Crystal; Symmetry; Case; Method; Electron work function [eV]
CaPbBi; Pnma; (210) surface; ML-r2SCAN+rVV10; 3.8
Lu3Rh; Pnma; (001) face; ML-r2SCAN+rVV10; 3.1
RhAl6; R-3; (10-17) face; ML-r2SCAN; 4.2
BeAl7In14Fe2; P1; (100) surface; ML-r2SCAN; 4.1